Machine-learning estimates, not calculations

estimated HSE06 run on HfO2 in Pca21, Re on Hf's site next to interstitial H (remark: shallow levels aren't counted) finished: transition level above valence band (-2/-3) = 5.1 eV
surrogate HSE06 run on diamond cubic silicon in Fd-3m, rhenium on a lattice site neighboring an interstitial vanadium atom (remark: shallow levels aren't counted) finished: transition level above valence band (+2/+1) = 0.44 eV
ML-predicted HSE06 run on 4H-silicon carbide, nitrogen substitutional on carbon neighboring an interstitial manganese atom (remark: shallow levels aren't counted) finished: transition level above valence band (+2/+1) = 1.44 eV